Estimated by a model fitted to DFT

- monoclinic ZrO2 (P21/c), Hf on Zr's site next to In on Zr's site: ML-estimated DFT-HSE06 (remark: shallow levels aren't counted) transition level above valence band (+1/0) 0.41 eV